These calculated values have been blurred a little, so none is exact

1. 4H-SiC, B_C substitution paired with an extra, interstitial O atom: approximate HSE06 reaction energy gain for B_C(+1) + O_i(+1) → B_C–O_i(+2) 3.03 eV
2. HfZrO4 (Pc), C on O's site next to F on O's site, an ordered alloy: approximate HSE06 stabilization energy of the pair in C_O(-2) + F_O(-1) → C_O–F_O(-3) 0.28 eV
3. polar orthorhombic HfO2 (Pca21), substitutional Mg on the Hf site adjacent to the N_O substitutional defect: approximate HSE06 energy lowering upon pairing, Mg_Hf(-2) + N_O(-1) → Mg_Hf–N_O(-3) -0.69 eV
4. silicon, complex of Pt occupying one Si site and the Si vacancy at nearest-neighbour separation: approximate HSE06 binding energy at E_F = mid-gap 3.64 eV
5. wurtzite GaN, Li at a site normally held by Ga paired with the Li-on-Ga substitution at nearest-neighbour distance: approximate HSE06 (remark: Li_Ga–Li_Ga(-4) may not be converged) binding energy of the pair in charge state -4 -1.93 eV
6. cubic BN, C on B's site next to interstitial H: approximate HSE06 stabilization energy of the pair in C_B(+1) + H_i(+1) → C_B–H_i(+2) -0.64 eV
7. β-Ga2O3 (C2/m), substitutional C on the O sublattice paired with a F atom occupying an O site: approximate HSE06 binding energy of the complex formed via C_O(-2) + F_O(+1) → C_O–F_O(-1) 1.6 eV
8. monoclinic ZrO2, titanium replacing a zirconium atom next to a missing zirconium atom: approximate HSE06 (remark: some electrons of Ti_Zr–v_Zr(-5) may be the host's own; Ti_Zr–v_Zr(-5) may not be converged; Ti_Zr–v_Zr can rearrange into a lower defect; v_Zr can rearrange into a lower defect) binding energy for Ti_Zr(-1) + v_Zr(-4) → Ti_Zr–v_Zr(-5) -0.7 eV
9. bixbyite Y2O3, Zr on the Y sublattice and a single O interstitial on neighbouring sites: approximate HSE06 complex binding energy, Zr_Y(+1) + O_i(+1) → Zr_Y–O_i(+2) -0.08 eV
10. α-quartz SiO2 (P3221), Ga on the Si site next to S substituting for O: approximate HSE06 binding energy when E_F lies at mid-gap 0.68 eV
11. wurtzite AlN, nearest-neighbor pair of an aluminum vacancy and substitutional hafnium on the aluminum sublattice: approximate HSE06 (remark: v_Al can rearrange into a lower defect) pair binding energy at total charge +1 0.61 eV
12. α-Al2O3, nearest-neighbor pair of titanium at an aluminum site and a magnesium atom occupying an aluminum site: approximate HSE06 binding energy associated with Mg_Al(-1) + Ti_Al(+1) → Mg_Al–Ti_Al(0) 0.64 eV
13. zinc-blende GaP, complex of a single Zn atom replacing Ga and interstitial H at nearest-neighbour separation: approximate HSE06 binding energy at E_F = mid-gap 0.84 eV
14. InGaZnO4 (P2/m), Si in place of one Ga atom next to an O_i interstitial, an ordered alloy: approximate HSE06 energy gain upon Si_Ga(+1) + O_i(0) → Si_Ga–O_i(+1) -0.28 eV